Within ML-r2SCAN meta-GGA, Au5Ir (C2/m, monoclinic) is found to have a characteristic Debye temperature Θ of 159 K. Within ML-r2SCAN meta-GGA, AuIr2Mg3Pt3 (P-6m2, hexagonal) is found to have a plasmonic figure of merit −ε′/ε″ at 633 nm of 0.3. Within ML-r2SCAN+rVV10 shifted to the HSE06 gap, Al3Ho3Ba6Cs2Te18 (C2, monoclinic) (remark: 4f levels left out) is found to have a predicted excess of the optical onset over the energy gap of 0.21 eV. Within ML-r2SCAN meta-GGA, Si6Co2Pd (R-3m, rhombohedral) is found to have a N(EF) of 0.29 per eV per atom.